Estimated by a model fitted to DFT

## Im-3m Ta(110) on Pnma NiSi(001)
ML-predicted r2SCAN+rVV10 results
work of separation: 4.34 J/m²

## Cmcm ZrTe5(010) on Pm-3m NiAl(110)
ML-predicted r2SCAN+rVV10 results
work of separation: 0.82 J/m²

## Pm-3m LaPd3(110) on R-3m KLaS2(10-14)
ML-predicted r2SCAN+rVV10 results
remark: this method failed a lab check: work of separation
work of separation: 1.38 J/m²

## Nb3Te(110) on rhombohedral LaAlO3(10-14)
ML-predicted r2SCAN+rVV10 results
remark: this method failed a lab check: work of separation
work of separation: 2.29 J/m²

## Ag(110) on Sc2O2S(0001)
ML-predicted r2SCAN+rVV10 results
remark: this method failed a lab check: work of separation
work of separation: 0.66 J/m²

## Si2N2O(110) (sinoite type) with a K(110) overlayer
ML-predicted r2SCAN+rVV10 results
remark: this method failed its lab check
work of separation: 1.2 J/m²

## SnS2(0001) on TiO2(100) (P4_2/mnm)
ML-predicted r2SCAN+rVV10 results
work of separation: 0.18 J/m²

## Pb(110) on TlAgTe(001)
ML-predicted r2SCAN+rVV10 results
remark: this method failed a lab check: work of separation
work of separation: 0.78 J/m²

## Hf3AlN(021) on ZnSiO3(110)
ML-predicted r2SCAN+rVV10 results
remark: this method failed a lab check: work of separation
work of separation: 2.27 J/m²

## FePt(001) on CaF2(111)
ML-predicted r2SCAN+rVV10 results
remark: this method failed a lab check: work of separation
work of separation: 0.69 J/m²

## LaRh(111) on ThSe(100)
ML-predicted r2SCAN+rVV10 results
work of separation: 1.56 J/m²

## C2/m TaTe2(20-1) on Fd-3m HfMo2(100)
ML-predicted r2SCAN+rVV10 results
work of separation: 2.13 J/m²